Machine-learning estimates, not calculations

compound  theory  remark  W<sub>sep</sub> [J/m^2]
Pb (111)/Li (100) junction  estimated r2SCAN+rVV10  -  1.31
I-4 Ni3P(110) on P-6m2 TaN(10-10)  estimated r2SCAN+rVV10  -  1.66
AgMg (110) on top of Pd<sub>2</sub>Si (0001)  estimated r2SCAN+rVV10  this method has passed no lab check, and failed one on pairs that react  2.4
Ti<sub>2</sub>N (110)/Ca (111) junction  estimated r2SCAN+rVV10  -  1.83